Predictions of a model fitted to DFT for real and hypothetical materials:

Formula, Symmetry, System, Functional, Remark, Result
SrSn(BO₃)₂, Pmm2, absolute temperature 300 K, ML-DFT-r2SCAN, -, phonon thermal conductivity of the isotopically pure crystal 4.9 W/mK
CaNiRh₂Ga₄, R3̄m, -, ML-DFT-r2SCAN, -, estimated VBM–CBM gap 0.00 eV
β-Al₀.₅In₀.₂₅Ga₁.₂₅O₃/β-Al₁.₂₅In₀.₅Ga₀.₂₅O₃ heterostructure (substrate: β-In₂O₃(010)), -, -, an ML model of a dielectric-dependent hybrid + SOC, this method failed a lab check, conduction-band offset (β-Al₁.₂₅In₀.₅Ga₀.₂₅O₃ minus β-Al₀.₅In₀.₂₅Ga₁.₂₅O₃) 0.28 eV
Ta2AlC on SiGe(001), -, -, ML-r2SCAN with HSE06 band edges, this method failed a lab check, n-type barrier height 0.51 eV
Ba2LaSbO6, R-3, S on Sb's site, ML-r2SCAN with HSE06 band edges, further charges may be stable, (+/0) level relative to the valence band maximum 2.45 eV
Au(100) (Fm3̄m)/KNdTe₂(101̄4) (R3̄m) stack, -, -, ML-r2SCAN+rVV10 with HSE06 band edges, this method failed a lab check; 4f levels left out, n-type barrier height 0.64 eV
NaBr(100) (Fm3̄m) on a CrN(100) (Fm3̄m) substrate, -, -, ML-r2SCAN+rVV10, this method failed a lab check, work of separation per unit area 0.46 J m⁻²
Y3O4F, R-3m, -, ML-DFT-r2SCAN, -, modulus of elasticity in shear 58 GPa
barium tetraborate, Pmn2₁, "missing O atom, in the growth limit that most favours this defect", ML-r2SCAN with HSE06 band edges, further charges may be stable, defect formation energy with E_F halfway between the VBM and CBM 2.14 eV
CaMgBiPI₃Br, P2₁, -, ML-r2SCAN+rVV10, -, m_h 1.08 m_e
calcium molybdate, C2/c, -, ML-PBEsol+U, without LO-TO splitting, highest Γ-point phonon frequency 903 1/cm
MnLa₂Te₂, P4/mbm, -, ML-r2SCAN+rVV10, -, estimated VBM–CBM gap 0.00 eV
Nb₅Co(221) slab, Cmmm, -, ML-DFT-r2SCAN, -, surface formation energy 2.40 J m⁻²
Zr₅Ge₄Pt₆Se₂₀, P6₃/mmc, -, ML-r2SCAN+rVV10, -, estimated VBM–CBM gap 0.00 eV
Hf₃IrZn₂, P3̄m1, -, ML-DFT-r2SCAN, -, resistivity ρ at 300 K 88 uOhm cm
film of CuSe₂ on 6H-SiC(0001), -, -, ML-r2SCAN with HSE06 band edges, this method failed a lab check, n-type barrier height 0.54 eV
NbP(101) (I4₁md)/CaSb₂O₆(101̄1) (P3̄1m) stack, -, -, ML-r2SCAN+rVV10 with HSE06 band edges, this method failed a lab check, n-type barrier height 0.50 eV
BeCdGe₂P₄, I4̄, -, "ML-r2SCAN+rVV10, quasi-harmonic to first order", -, direction-averaged linear expansion coefficient α_L(300 K) computed with the r2SCAN functional 5.7 10⁻⁶/K
melt-quenched amorphous Sn₀.₆₁Ta₀.₂₂Mg₀.₁₇O₁.₉₄, -, -, ML-DFT-r2SCAN, a learned potential made the glass, zero-frequency dielectric constant 15.1
Ag₂BiTe, P6̄m2, -, ML-DFT-r2SCAN, -, ΔE_f 0.01 eV per atom
Lu₂SiO₅(201̄) (C2/c)/InP(110) (F4̄3m) interface, -, -, ML-r2SCAN+rVV10 with HSE06 band edges, -, valence-band offset (Lu₂SiO₅ minus InP) -2.61 eV
Ca₃La₃In₃Ge₄Pd, Pm, -, ML-DFT-r2SCAN, -, plasma energy ħω_p 1.92 eV
CaTe(100) (Fm3̄m)/MgTa₂O₆(101) (P4₂/mnm) interface, -, -, ML-r2SCAN+rVV10 with HSE06 band edges, -, valence-band offset (CaTe minus MgTa₂O₆) 3.23 eV
HgCdTe₂, Pbam, -, ML-DFT-r2SCAN, -, electronic dielectric permittivity ε_el (r2SCAN meta-GGA) 9.0